Surrogate-model predictions for materials that may not exist (not first-principles results).

With ML-r²SCAN with HSE06 band edges, we obtain for a V(N) center in LaCuZr2N4 (space group Cmcm) (remark: further charges may be stable) a (+1/0) charge transition level above the VBM of 0.89 eV. Calculations on a Ba(Hg) center in stannite Cu2HgSnS4 with ML-hybrid DFT (HSE06) (remark: further charges may be stable) yield a (+1/0) charge transition level above the VBM of 0.01 eV. Calculations on a Cl(S) center in arsenopyrite-type FeSbS with ML-r²SCAN with HSE06 band edges (remark: further charges may be stable) yield a (+1/0) charge transition level above the VBM of 0.65 eV. With ML-hybrid DFT (HSE06), we obtain for a C(Si) center in SrMgSi (space group Pnma) (remark: further charges may be stable) a (+1/0) charge transition level above the VBM of 0.12 eV. Calculations on a Pd(Cd) center in Cd4TeSe2S (space group I-42m) with ML-hybrid DFT (HSE06) (remark: further charges may be stable) yield a (+1/0) charge transition level above the VBM of 0.14 eV. With ML-r²SCAN+rVV10 with HSE06 band edges, we obtain for a La(Ca) center in Cs2Ca3Mn3Te7 (space group P-1) (remark: further charges may be stable) a (+1/0) charge transition level above the VBM of 2.12 eV. With ML-r²SCAN with HSE06 band edges, we obtain for F on O's site in Pb2ZrTiO6 (space group R3m) (remark: further charges may be stable) a (+1/0) charge transition level above the VBM of 3.20 eV. With ML-DD-RSH-CAM, we obtain for a V(O) center in NaBa6GdZr2Ti6O24 (space group Cm) (remark: further charges may be stable) a (+1/0) charge transition level above the VBM of 4.61 eV. Calculations on a F(Te) center in KScTe2 (space group I4/mcm) with ML-hybrid DFT (HSE06) (remark: further charges may be stable) yield a (+1/0) charge transition level above the VBM of 1.61 eV. With ML-hybrid DFT (HSE06), we obtain for a Si(B) center in CaAl2O(BO3)2 (space group R-3c) (remark: further charges may be stable) a (+1/0) charge transition level above the VBM of 3.30 eV. Calculations on a Bi(Sr) center in Sr2YBiSe5 (space group Cm) with ML-hybrid DFT (HSE06) (remark: further charges may be stable) yield a (+1/0) charge transition level above the VBM of 1.72 eV. Calculations on interstitial H in MgPd2CuO6 (space group Cmmm) with ML-hybrid DFT (HSE06) (remark: further charges may be stable) yield a (+1/0) charge transition level above the VBM of 1.49 eV. With ML-r²SCAN with HSE06 band edges, we obtain for La on Ba's site in BaTi2O5 (space group Pnma) (remark: further charges may be stable) a (+1/0) charge transition level above the VBM of 4.02 eV. Calculations on a Ba(Rb) center in RbLu(SeO3)2 (space group P6_3mc) with ML-r²SCAN with HSE06 band edges (remark: further charges may be stable) yield a (+1/0) charge transition level above the VBM of 3.78 eV. Calculations on a V(N) center in SrHfN2 (space group P4/nmm) with ML-r²SCAN with HSE06 band edges (remark: further charges may be stable) yield a (+1/0) charge transition level above the VBM of 2.47 eV. Calculations on a Sb(i) center in Sb2O5 (space group P2_12_12_1) with ML-DD-RSH-CAM (remark: further charges may be stable) yield a (+1/0) charge transition level above the VBM of 4.38 eV. Calculations on I on Se's site in SiSe2 (space group Ibam) with ML-hybrid DFT (HSE06) (remark: further charges may be stable) yield a (+1/0) charge transition level above the VBM of 1.60 eV. With ML-r²SCAN with HSE06 band edges, we obtain for interstitial H in RuPS (space group P21/c) (remark: further charges may be stable) a (+1/0) charge transition level above the VBM of 0.91 eV. Calculations on a Ba(i) center in Ba3SrSi2 (space group Ibam) with ML-r²SCAN with HSE06 band edges (remark: further charges may be stable) yield a (+1/0) charge transition level above the VBM of 0.31 eV. Calculations on a W(Ta) center in SrYMgTaO6 (space group Pc) with ML-r²SCAN with HSE06 band edges (remark: further charges may be stable) yield a (+1/0) charge transition level above the VBM of 4.06 eV. With ML-hybrid DFT (HSE06), we obtain for a F(S) center in Ag2In2SeS3 (space group C2) (remark: further charges may be stable) a (+1/0) charge transition level above the VBM of 1.36 eV. With ML-hybrid DFT (HSE06), we obtain for Br on O's site in In2MoO4(TeO3)2 (space group P21/c) (remark: further charges may be stable) a (+1/0) charge transition level above the VBM of 2.85 eV. With ML-hybrid DFT (HSE06), we obtain for a Sc(O) center in ZnGa2O4 (space group Fd-3m) (remark: further charges may be stable) a (+1/0) charge transition level above the VBM of 3.78 eV. Calculations on an Al(Mg) center in MgHgSi2P4 (space group I-4) with ML-r²SCAN with HSE06 band edges (remark: further charges may be stable) yield a (+1/0) charge transition level above the VBM of 2.15 eV.